Rough figures, taken from calculations and perturbed at random

Calculations on a complex of a chlorine atom occupying an oxygen site and substitutional zinc on the aluminum sublattice in α-Al2O3 with approximate HSE06 yield a binding energy for E_F pinned at mid-gap of 1.18 eV.
With approximate HSE06, we obtain for the Ga_Si-P_Si pair in α-quartz SiO2 a binding energy of the 0 complex of 1.31 eV.
With approximate HSE06, we obtain for a H_i interstitial beside a vacant Ga site in hexagonal GaN a binding energy at E_F = the conduction band's bottom of 3.36 eV.
With approximate HSE06, we obtain for Be substituting for B and Be occupying one B site side by side in BN in F-43m (remark: a level of Be_B–Be_B(0) may be missing) a binding energy (positive if they attract) (between neutral defects) of 1.13 eV.